Estimates, from a fitted model

# ML-estimated high-frequency dielectric constant; ML-estimated volume per atom [Å³]
RuS1.2O0.8 is 11.4, 12.93
Cu3 O12 Si4 Sr1 is 3.03, 11.81
I4 Re1 is 7.0, 36.9
Ga2 Gd1 Ni1 Pr1 Se7 is 8.2, 23.8
Mg0.3Fe0.7O is 4.54, 9.90
As2 Na9 Sb3 Se6 Te6 is 8.4, 28.6
Ca1 S3 Ti1 is 10.9, 20.1
O12 Si3 Y4 is 3.15, 12.83